Calculated results with some random noise added

We ran approximate HSE06 on N diffusing interstitially in 3C-silicon carbide (+1 charge state, unpaired electrons: 2) (remark: If the spin changes on the way, to 0 unpaired electrons, the barrier in r2SCAN could be as low as 1.42 eV; If the spin changes on the way, to 0 unpaired electrons, the barrier in HSE06 could be as low as 1.19 eV) and found that its E_m (3D) is 2.6 eV. When Mo diffusing interstitially in fluorite-type calcium fluoride (+2 charge state) is calculated with approximate HSE06 (remark: r2SCAN's barrier changed by -0.50 eV from the smaller supercell to the larger, so it may not be converged in the cell's size; The program warned of excitonic_instability at the lowest form or on the highest hop, so an electronic state may not be the lowest; At the highest saddle the closed shell isn't the lowest electronic state; If the spin changes on the way, to 2 unpaired electrons, the barrier in r2SCAN in the smaller cell could be as low as 3.77 eV; If the spin changes on the way, to 4 unpaired electrons, the barrier in r2SCAN could be as low as 2.74 eV; If the spin changes on the way, to 4 unpaired electrons, the barrier in HSE06 could be as low as 2.74 eV), the E_m (3D) is 3.74 eV. We ran approximate HSE06 on Cl diffusing interstitially in zinc blende ZnS (-1 charge state) and found that its E_m (3D) is 0.59 eV. When Sn diffusing interstitially in anatase titanium dioxide (+4 charge state) is calculated with approximate r2SCAN (remark: In r2SCAN a form with the displaced host atom further from the guest, or the host further rearranged, lies up to 0.2 eV below the lowest compact form), the E_m (3D) is 1.3 eV. We ran approximate r2SCAN on Co diffusing interstitially in monoclinic zirconia (+3 charge state, unpaired electrons: 2) (remark: If the spin changes on the way, to 4 unpaired electrons, the barrier in r2SCAN could be as low as 2.93 eV) and found that its ΔE_m for migration in the (1 0 0) plane is 3.33 eV.